Machine-learning estimates for known or invented materials (not first-principles results)

EuMg₈Mn₄ (space group I4/mmm) was studied in ML-r²SCAN, where its cell volume per atom equals 20.5 Å^3/atom.
Mn₂Ni₃Te (space group R3̄m) was studied in ML-r²SCAN, where its DOS at E_F equals 0.476 per eV per atom.
In7IrTaO8 (space group F-43m) was studied in ML-r²SCAN, where its volume magnetization μ_0M equals 0.027 T.
Within ML-r²SCAN, V2Ga (space group Pnma) is found to have a mass density of 6.83 g/cm³.
Fm-3m TiN(100) on Fd-3m MgAl2O4(110) was studied in ML-r2SCAN+rVV10 with HSE06 band edges (remark: this method failed a lab check), where its p-type barrier height equals 4.77 eV.
Within ML-r2SCAN + SOC, As₂H₄NO₇Sc (space group P2₁/c) is found to have a spin-splitting energy ΔE (VB) of 0.00 meV.
Within ML-r2SCAN + SOC, Ag₂CaGeTe₄ (space group I4̄2m) is found to have a spin-splitting parameter α of the valence band of 0.3879 eV Å.
Ca₂N₄SrW (space group Pmn2₁) was studied in ML-r2SCAN shifted to the HSE06 gap, where its long-wavelength Δn equals 0.0235.
Within ML-r2SCAN+rVV10, O₅TeY₄ (space group C2/m) is found to have an elastic constant C44 of 40.2 GPa.
a-HfO₂–ZrO₂–SiO₂–Sc₂O₃ (60.3 mol% HfO₂, 21.2 mol% ZrO₂, 12.7 mol% SiO₂, 5.8 mol% Sc₂O₃) was studied in ML-r2SCAN+rVV10 (remark: a learned potential made the glass), where its average bond length d_avg equals 2.073 Å.
Within ML-r²SCAN, trinickel diarsenide (space group Ibam) is found to have a resistivity–mean free path product along the worst axis of 18.0 ×10⁻¹⁶ Ω m².
Within ML-r2SCAN+rVV10 with HSE06 band edges, Cu₂CdSiTe₄ (001) on a PbSe (100) substrate is found to have a conduction band lineup (film measured from the substrate) of 0.95 eV.
Within ML-r2SCAN+U, Li8Gd2ZrMn3Si4O20 (space group P1) is found to have an electron effective mass for density of states calculations of 4.2 m0.
Ir₂RhZr₈ (space group C2/m) was studied in ML-r²SCAN, where its mean imaginary part of the interband dielectric function from 800 to 2500 nm equals 43.9.
Within ML-r²SCAN, Ag₂As₁₂Au₄Y₉ (space group Pm) is found to have an absorptive part of the interband relative permittivity at 0.5 eV of 16.8.
Within ML-r2SCAN+rVV10, C₆H₅ClN₂O₂ (space group P6̄) is found to have a predicted minimum vertical gap between the valence and conduction bands of 2.66 eV.
Within ML-HSE, NaCaBO3 (space group Cc) is found to have a magnetic moment per atom of 0.000 μB/atom.
Al₆Mo₂O₁₈W (space group P1) was studied in ML-r²SCAN, where its magnetic moment per atom equals 0.000 μB/atom.
Br₅CsNa₄ (space group Immm) was studied in ML-r2SCAN+rVV10, where its valence-band separation E_v1 − E_v2 equals 0.011 eV.
Se on Be's site in Be2SeS (space group P3m1) was studied in ML-HSE (remark: further charges may be stable), where its (1+/0) defect level below the bottom of the conduction band equals 2.73 eV.
CoNd₂O₆Sb (space group P2₁/c) (evaluated at temperature T = 300 K) was studied in ML-r2SCAN+U, where its κ_ph equals 4.0 W/m-K.
Within ML-r²SCAN, Mg₃Pd₁₂Ta (space group P4/mmm) is found to have an absorptive part of the interband relative permittivity at 5 eV of 5.65.
Within ML-r2SCAN shifted to the HSE06 gap, F₇Na₃Pt (space group Cm) is found to have an absorption coefficient at 589 nm from direct transitions of 0.0 per μm.
Within ML-r²SCAN, Ba3Al2FeGeMo2 (space group Imma) is found to have a mass density of 5.28 g/cm³.
Mg₂SeTe (space group P3m1) (evaluated at temperature T = 300 K) was studied in ML-r2SCAN+rVV10, where its median lifetime of heat-carrying phonons equals 37.7 ps.
the Sn (101)/Pd₃Sn (111) interface was studied in ML-r2SCAN+rVV10, where its contact potential difference V_CPD equals -0.56 eV.
Within ML-r²SCAN, ZnInAsSe (space group R3m) is found to have an E_coh per atom of 2.89 eV/atom.
Cu3Ni3Bi2 (space group P4mm) was studied in ML-r²SCAN, where its σ_abs/V for a small spherical nanoparticle in water at λ = 700–1350 nm equals 5.01 μm²/μm³.
C₁₀H₂₈Cl₂N₂Se₂S₂ (space group P1̄) was studied in ML-r2SCAN+rVV10, where its universal anisotropic index equals 2.35.
Within ML-r2SCAN+rVV10, Ba42Sc9P8Pb (space group P-31m) is found to have a ħω_p (max) of 0.91 eV.
Within ML-r²SCAN, As₂Ba₂Zn (space group Cmc2₁) is found to have a mean longitudinal optical phonon energy of 20.6 meV.
Within ML-r²SCAN, HfO₄Th (space group I4₁/a) is found to have an E_coh per atom of 7.86 eV/atom.